Estimates for ideal, clean interfaces

{"formula": "film of cubic TmIn3 (110) on orthorhombic K2Se3 (110)", "xc": "estimated r²SCAN+rVV10", "remark": "this method failed a lab check: work of separation", "ideal work of separation [J/m^2]": 1.31}
{"formula": "film of tetragonal SrGa4 (101) on orthorhombic Ru2Si (100)", "xc": "estimated r²SCAN+rVV10", "ideal work of separation [J/m^2]": 3.72}